Estimated by a model fitted to DFT

P63/mcm Ti5Si3(10-11) on P-3m1 SrMg2Sb2(10-11) | estimated r²SCAN+rVV10 (remark: this method failed a lab check: work of separation) | interface separation energy 1.6 J/m^2
I4_1/amd Sn(110)/Immm RbO(013) interface | estimated r²SCAN+rVV10 (remark: this method failed a lab check: work of separation) | interface separation energy 0.34 J/m^2
C2/c Pd5B2(100) on R-3 MgPSe3(0001) | estimated r²SCAN+rVV10 (remark: this method failed a lab check: work of separation) | interface separation energy 1.04 J/m^2
Fm-3m PaAs(100) on P-62m SrAs(10-10) | estimated r²SCAN+rVV10 (remark: this method failed a lab check: work of separation) | interface separation energy 1.23 J/m^2
P3221 SiO2(01-11) on P-31m Li2ZrF6(10-10) | estimated r²SCAN+rVV10 | interface separation energy 0.79 J/m^2
Pm-3m VRh3(100)/Fm-3m Ag(100) interface | estimated r²SCAN+rVV10 | interface separation energy 3.24 J/m^2
Fd-3m LaRh2(100)/P-43m Cu3TaSe4(100) interface | estimated r²SCAN+rVV10 (remark: this method failed a lab check: work of separation) | interface separation energy 1.87 J/m^2
I4_1md NbP(103)/I4/mcm Ta2B(101) interface | estimated r²SCAN+rVV10 | interface separation energy 3.9 J/m^2